ML-DD-RSH-CAM predicts that the Ni$_{\mathrm{Sr}}$ defect in SrBiSbO$_6$ (P$\bar{3}$1c, No. 163) (remark: further charges may be stable) has an ε(1-/0) − E$_v$ of 4.5 eV.
ML-r2SCAN with HSE06 band edges gives the N$_{\mathrm{O}}$ defect in BaAl$_2$O(BO$_3$)$_2$ (R32, No. 155) (remark: further charges may be stable) an ε(1-/0) − E$_v$ of 3.2 eV.
ML-HSE06 predicts that the P$_{\mathrm{Cr}}$ defect in RbGaCr$_2$O$_8$ (C2/m, No. 12) (remark: further charges may be stable) has an ε(1-/0) − E$_v$ of 1.3 eV.
ML-r2SCAN with HSE06 band edges predicts that C on O's site in Ag2SO4 (Fddd) (remark: further charges may be stable) has an ε(1-/0) − E$_v$ of 2.1 eV.
ML-r2SCAN with HSE06 band edges predicts that Sn on Si's site in Be2Si2AsP3 (C2) (remark: further charges may be stable) has an ε(1-/0) − E$_v$ of 2.2 eV.
ML-r2SCAN+rVV10 with HSE06 band edges gives the N$_{\mathrm{S}}$ defect in GeS (Pnma, No. 62) (remark: further charges may be stable) an ε(1-/0) − E$_v$ of 0.2 eV.
ML-r2SCAN predicts that the Ti$_{\mathrm{Y}}$ defect in Y$_2$O$_3$ (Ia$\bar{3}$, No. 206) (remark: further charges may be stable) has an ε(1-/0) − E$_v$ of 5.1 eV.
ML-r2SCAN with HSE06 band edges predicts that the La$_{\mathrm{Ba}}$ defect in BaCu$_2$GeS$_4$ (P3$_1$21, No. 152) (remark: further charges may be stable) has an ε(1-/0) − E$_v$ of 2.1 eV.
ML-r2SCAN with HSE06 band edges gives the Vac$_{\mathrm{K}}$ defect in K$_2$Rb$_4$Ge$_2$O$_7$ (P2$_1$/c, No. 14) (remark: further charges may be stable) an ε(1-/0) − E$_v$ of 1.4 eV.
ML-HSE06 predicts that the Se$_{\mathrm{Br}}$ defect in BaSn$_2$Br$_6$ (P$\bar{3}$1m, No. 162) (remark: further charges may be stable) has an ε(1-/0) − E$_v$ of 0.8 eV.
ML-HSE06 gives the Ni$_{\mathrm{Mg}}$ defect in MgGa$_2$ThN$_4$ (I$\bar{4}$2m, No. 121) (remark: further charges may be stable) an ε(1-/0) − E$_v$ of 2.4 eV.
ML-HSE06 predicts that S on Ga's site in CaGa4S7 (Pmn21) (remark: further charges may be stable) has an ε(1-/0) − E$_v$ of 1.5 eV.